# Machine-learning estimates for materials that may not exist (not simulated directly)

compound; symmetry; case; functional; frequency below which heat is carried (50%) [cm-1]
Rb-Cu-Bi compound Rb2CuBi; Cmcm; 300 K; ML-r2SCAN+rVV10; 21.3
zinc copper oxide (Zn2CuO4); P4122; 300 K; ML-r2SCAN+U; 52.5
actinium magnesium titanium sulfide (Ac2MgTiS6); C2/m; 300 K; ML-r2SCAN+rVV10; 47.1
Ca2SiS4; P21/m; 300 K; ML-DFT-r2SCAN; 57.9
barium neodymium tin sulfide (BaNdSn2S6); Pmc21; 300 K; ML-DFT-r2SCAN; 35.9
Ca3NF3; Pm-3m; 300 K; ML-DFT-r2SCAN; 95
Na2NiMn2O6; C2/m; at 300 K; ML-DFT-r2SCAN; 103
CdCrTeO6; P42nm; at 300 K; ML-DFT-r2SCAN; 67.4
sodium bismuth tungsten oxide (NaBiW2O8); P2/c; 300 K; ML-DFT-r2SCAN; 54.0
MnGa2Te2S2; P1; at 300 K; ML-DFT-r2SCAN; 34.9
KHGe3O2; P21/c; at 300 K; ML-DFT-r2SCAN; 36.6
barium strontium zirconium sulfide (Ba15SrZr2S20); C2; 300 K; ML-r2SCAN+rVV10; 30.4